Estimated by a model fitted to DFT

When Sr_Ga–N_i in wurtzite gallium nitride is calculated with ML-estimated HSE06 (remark: shallow levels aren't counted), the ε(+/0) − E_v is 1.04 eV. We ran estimated HSE06 on P on O's site next to interstitial vanadium (V, which isn't a vacancy) in alpha-Al2O3 (R-3c) (remark: shallow levels aren't counted) and found that its ε(4+/3+) − E_v is 1.38 eV. When Ta_Mo–Be_i in 2H-molybdenum disulfide is calculated with ML-estimated HSE06 (remark: shallow levels aren't counted), the ε(+/0) − E_v is 1.39 eV. When Ca_Ga–Cu_Ga in zinc-blende gallium arsenide (F-43m) is calculated with ML-HSE06 (remark: shallow levels aren't counted), the ε(0/-) − E_v is 0.1 eV. When Fe_Hf–N_O in zircon-type hafnium silicate is calculated with surrogate HSE06 (remark: shallow levels aren't counted), the ε(2+/+) − E_v is 1.4 eV. When Al_Zr–V_Hf in monoclinic ordered Hf0.5Zr0.5O2 (Pc) (ordered alloy structure) is calculated with ML-predicted HSE06 (remark: shallow levels aren't counted), the ε(0/-) − E_v is 1.21 eV. We ran estimated HSE06 on O on N's site next to P on N's site in wurtzite AlN (P63mc) (remark: shallow levels aren't counted) and found that its ε(2+/+) − E_v is 0.47 eV. We ran ML-estimated HSE06 on Na_Zr–W_Zr in monoclinic zirconia (P21/c) (remark: shallow levels aren't counted) and found that its ε(2+/+) − E_v is 0.2 eV. When Sb_C–Cu_i in cubic diamond (carbon) is calculated with ML-predicted HSE06 (remark: shallow levels aren't counted), the ε(+/0) − E_v is 2.85 eV. We ran surrogate HSE06 on Li_Hf–Hf_i in baddeleyite-type hafnium oxide (remark: shallow levels aren't counted) and found that its ε(+/0) − E_v is 4.19 eV. When K_Sn–Ti_Sn in rutile tin dioxide is calculated with estimated HSE06 (remark: shallow levels aren't counted), the ε(2-/3-) − E_v is 1.9 eV. We ran surrogate HSE06 on C_In–Cl_i in CuAu-type In0.5Ga0.5As (ordered alloy structure) (remark: shallow levels aren't counted) and found that its ε(+/0) − E_v is 0.22 eV. We ran ML-predicted HSE06 on Al on In's site next to Na on In's site in zinc-blende InP (F-43m) (remark: shallow levels aren't counted) and found that its ε(0/-) − E_v is 0.22 eV. When Ba_Ga–Be_Ga in zinc-blende gallium antimonide (F-43m) is calculated with ML-predicted HSE06 (remark: shallow levels aren't counted), the ε(-/2-) − E_v is 0.18 eV. When Mo_Si–Sn_Si in sinoite (disilicon dinitride oxide) is calculated with estimated HSE06 (remark: shallow levels aren't counted), the ε(2-/3-) − E_v is 6.01 eV. When Hf on Si's site next to P on N's site in beta-Si3N4 (P63/m) is calculated with ML-HSE06 (remark: shallow levels aren't counted), the ε(+/0) − E_v is 1.24 eV.